Rough figures, taken from calculations and perturbed at random

approximate HSE06 gives the (W_Hf + Ga_Hf) complex in HfZrO4 (Pc, #7) (compositionally ordered alloy) (remark: a level of Ga_Hf–W_Hf may be missing) a (+2/+1) double donor level above the valence band of 0.37 eV. approximate HSE06 predicts that the (F_i + Sr_Zr) complex in monoclinic ZrO2 (remark: Sr_Zr–F_i(-1) can rearrange into a lower defect; the host may rearrange around Sr_Zr–F_i(-1); Sr_Zr–F_i can rearrange into a lower defect) has a (-1/-3) transition level above the valence band of 2.32 eV. approximate HSE06 gives the (O_N + C_N) complex in c-BN a (+1/0) donor level above the valence band of 0.26 eV. approximate HSE06 gives the (O_i + S_Si) complex in Si-I a (+1/0) donor level above the valence band of 0.95 eV. approximate HSE06 gives the (S_C + Al_C) complex in cubic diamond (C) a (0/-1) acceptor level above the valence band of 4.8 eV.